Values estimated by a neural network for real and hypothetical materials (not first-principles results)

monoclinic Mg2Pd8Pt in C2/m, no. 12; ML-r2SCAN; visible light transmission (VLT) through a 10 nm film: 23.3 %
orthorhombic BaPd in Cmcm, no. 63; ML-r2SCAN; visible light transmission (VLT) through a 10 nm film: 36.7 %